Approximate values: calculated results with some random noise added.

Here the transition level above valence band (0/-1) for an interstitial H atom (Hᵢ) in cubic boron nitride (No. 216) is given by approximate PBE0 as 4.75 eV.
Note that the approximate PBE0 transition level above valence band (+2/+1) for Ti on Ga's site next to Zn on Ga's site in beta-Ga2O3 (C2/m) is 0.47 eV.
The transition level above valence band (+1/0) for the F–vacancy complex (FO–VGe) in argutite (germanium dioxide) (remark: F_O–v_Ge(+1) can rearrange into a lower defect; the host may rearrange around F_O–v_Ge(+1); the host may rearrange around F_O–v_Ge(0); F_O–v_Ge can rearrange into a lower defect), according to approximate PBE0, is 1.32 eV.
The approximate DFT-r2SCAN prediction for the transition level above valence band (+2/+1) of the Y–N complex (Y_{Al}–Nᵢ) in aluminum nitride is about 0.4 eV.
Turning to a C-for-N substitution (CN) in aluminum nitride (remark: C_N(+5) may not be converged; C_N(+4) may not be converged), the approximate DFT-r2SCAN transition level above valence band (+5/+4) amounts to -0.91 eV.
The approximate DFT-r2SCAN functional places the transition level above valence band (+1/0) for Fe on Ga's site next to Hf on Ga's site in β-Ga2O3 (C2/m) at 2.53 eV.
Approximate DFT-r2SCAN puts the transition level above valence band (+2/+1) for the Ti–O complex (Ti_{Zr}–Oᵢ) in monoclinic zirconia (No. 14) at -0.09 eV.
Within approximate PBE0, the transition level above valence band (-1/-2) for the C–Li complex (CO–LiGa) in beta-gallium oxide (remark: C_O–Li_Ga(-1) has rearranged away from the named sites; C_O–Li_Ga(-2) has rearranged away from the named sites) comes to about 4.1 eV.
